{"compound": "orthorhombic Sr₃O₂(SO₄)", "space_group": "Cmc2₁", "method": "ML-GW (G₀W₀@r2SCAN)", "estimated band gap [eV]": 5.2}